Machine-learning estimates, not calculations

## θ-Al$_2$O$_3$, sulfur–yttrium complex (S$_{\mathrm{O}}$–Y$_{\mathrm{Al}}$)
ML-HSE06 results
E$_{bind}$ for Fermi level at the conduction band minimum (positive if bound): 0.06 eV

## diamond-cubic Ge [Fd-3m], Cr on Ge's site next to Ga on Ge's site
surrogate HSE06 results
E$_{bind}$ for Cr$_{\mathrm{Ge}}^{0}$ + Ga$_{\mathrm{Ge}}^{-}$ → (Cr$_{\mathrm{Ge}}$–Ga$_{\mathrm{Ge}}$)$^{-}$ (positive if bound): 0.02 eV

## wurtzite BeO [P63mc], P on Be's site next to interstitial K
estimated HSE06 results
E$_{bind}$ for Fermi level in the middle of the gap (positive if bound): -0.58 eV

## HfO2 [Pca21], Ca on Hf's site next to interstitial Li
ML-predicted HSE06 results
E$_{bind}$ for Ca$_{\mathrm{Hf}}^{0}$ + Li$_{\mathrm{i}}^{+}$ → (Ca$_{\mathrm{Hf}}$–Li$_{\mathrm{i}}$)$^{+}$ (positive if bound): 0.36 eV

## β-Ga2O3 [C2/m], As on Ga's site next to Be on Ga's site
estimated HSE06 results
E$_{bind}$ for neutral defects (positive if bound): 2.18 eV

## B4 ZnO, iron–lithium complex (Fe$_{\mathrm{i}}$–Li$_{\mathrm{i}}$)
ML-predicted HSE06 results
E$_{bind}$ for Fe$_{\mathrm{i}}^{0}$ + Li$_{\mathrm{i}}^{+}$ → (Fe$_{\mathrm{i}}$–Li$_{\mathrm{i}}$)$^{+}$ (positive if bound): 0.1 eV

## α-quartz SiO$_2$, vacancy–sodium complex (V$_{\mathrm{O}}$–Na$_{\mathrm{i}}$)
ML-estimated HSE06 results
E$_{bind}$ for neutral defects (positive if bound): 1.35 eV

## zinc-blende InP, beryllium–phosphorus complex (Be$_{\mathrm{In}}$–P$_{\mathrm{i}}$)
ML-HSE06 results
E$_{bind}$ for Be$_{\mathrm{In}}^{-}$ + P$_{\mathrm{i}}^{+}$ → (Be$_{\mathrm{In}}$–P$_{\mathrm{i}}$)$^{0}$ (positive if bound): 1.12 eV

## β-Si$_3$N$_4$ [P6$_3$/m, #176], beryllium–beryllium complex (Be$_{\mathrm{Si}}$–Be$_{\mathrm{i}}$)
ML-HSE06 results
E$_{bind}$ for Be$_{\mathrm{Si}}^{2-}$ + Be$_{\mathrm{i}}^{2+}$ → (Be$_{\mathrm{Si}}$–Be$_{\mathrm{i}}$)$^{0}$ (positive if bound): 4.07 eV

## diamond cubic Si [Fd$\bar{3}$m, #227], boron–iron complex (B$_{\mathrm{Si}}$–Fe$_{\mathrm{Si}}$)
ML-HSE06 results
E$_{bind}$ for B$_{\mathrm{Si}}^{-}$ + Fe$_{\mathrm{Si}}^{+}$ + h⁺ → (B$_{\mathrm{Si}}$–Fe$_{\mathrm{Si}}$)$^{+}$ (positive if bound): 0.54 eV

## ordered Hf$_{0.5}$Zr$_{0.5}$O$_2$ [Pc, #7], carbon–tantalum complex (C$_{\mathrm{Zr}}$–Ta$_{\mathrm{Hf}}$), ordered alloy
ML-HSE06 results
E$_{bind}$ for C$_{\mathrm{Zr}}^{2-}$ + Ta$_{\mathrm{Hf}}^{-}$ → (C$_{\mathrm{Zr}}$–Ta$_{\mathrm{Hf}}$)$^{3-}$ (positive if bound): 1.17 eV

## c-In$_2$O$_3$, lutetium–hydrogen complex (Lu$_{\mathrm{In}}$–H$_{\mathrm{i}}$)
surrogate HSE06 results
E$_{bind}$ for Fermi level in the middle of the gap (positive if bound): 0.09 eV

## wurtzite GaN, silicon–hydrogen complex (Si$_{\mathrm{N}}$–H$_{\mathrm{i}}$)
estimated HSE06 results
E$_{bind}$ for Fermi level at the conduction band minimum (positive if bound): 0.64 eV

## cubic GaAs, gallium–fluorine complex (Ga$_{\mathrm{As}}$–F$_{\mathrm{i}}$)
estimated HSE06 results
E$_{bind}$ for Ga$_{\mathrm{As}}^{0}$ + F$_{\mathrm{i}}^{-}$ → (Ga$_{\mathrm{As}}$–F$_{\mathrm{i}}$)$^{-}$ (positive if bound): 0.79 eV

## romarchite (SnO), silver–hafnium complex (Ag$_{\mathrm{Sn}}$–Hf$_{\mathrm{Sn}}$)
ML-predicted HSE06 results
E$_{bind}$ for Ag$_{\mathrm{Sn}}^{0}$ + Hf$_{\mathrm{Sn}}^{0}$ → (Ag$_{\mathrm{Sn}}$–Hf$_{\mathrm{Sn}}$)$^{0}$ (positive if bound): 0.14 eV

## quartz-type GeO$_2$, bromine–hydrogen complex (Br$_{\mathrm{O}}$–H$_{\mathrm{i}}$)
ML-HSE06 results
E$_{bind}$ for Br$_{\mathrm{O}}^{+}$ + H$_{\mathrm{i}}^{-}$ → (Br$_{\mathrm{O}}$–H$_{\mathrm{i}}$)$^{0}$ (positive if bound): 1.79 eV